Estimates for ideal, clean interfaces

Within ML-estimated r2SCAN+rVV10, Ag(001) on CaMoO4(112) (scheelite structure) (remark: this method failed a lab check: a work of adhesion's change between two substrates) is found to have a work of separation of 0.59 J/m^2.
the AlB2-type ThNi₂(101̄1)/cubic scandium trialuminide (111) interface was studied in ML-estimated r2SCAN+rVV10, where its work of separation equals 2.78 J/m^2.
the orthorhombic platinum silicide (100)/trigonal dititanium oxide (101̄0) interface was studied in ML-estimated r2SCAN+rVV10, where its work of separation equals 4.35 J/m^2.
Within ML-estimated r2SCAN+rVV10, the orthorhombic hafnium pentatelluride (010)/orthorhombic yttrium monosilicide (001) interface is found to have a work of separation of 0.96 J/m^2.
Within ML-estimated r2SCAN+rVV10, the trigonal Sm₂O₂Se(011̄1)/orthorhombic tetraindium triselenide (100) interface is found to have a work of separation of 0.68 J/m^2.
the δ-NbN(100)/hexagonal scandium diboride (0001) interface was studied in ML-estimated r2SCAN+rVV10, where its work of separation equals 3.79 J/m^2.
the tetragonal iron platinum (001)/rock-salt terbium arsenide (100) interface was studied in ML-estimated r2SCAN+rVV10, where its work of separation equals 2.76 J/m^2.
the hexagonal tantalum disilicide (101̄0)/cubic zinc aluminate (110) interface was studied in ML-estimated r2SCAN+rVV10 (remark: this method failed a lab check: work of separation), where its work of separation equals 2 J/m^2.
Within ML-estimated r2SCAN+rVV10, the orthorhombic Ir₂Si(001)/cubic vanadium nitride (100) interface is found to have a work of separation of 2.12 J/m^2.
the rhombohedral LiPb(112̄0)/hexagonal Nb₃S₄(101̄0) interface was studied in ML-estimated r2SCAN+rVV10, where its work of separation equals 1.32 J/m^2.
the cubic ytterbium(100)/tetragonal manganese aluminum (001) interface was studied in ML-estimated r2SCAN+rVV10, where its work of separation equals 2.32 J/m^2.
Within ML-estimated r2SCAN+rVV10, gallium(010) on an Al-terminated 211 MAX-structured Ti₂AlC(0001) substrate (remark: this method has passed no lab check, and failed one on pairs that react) is found to have a work of separation of 2.01 J/m^2.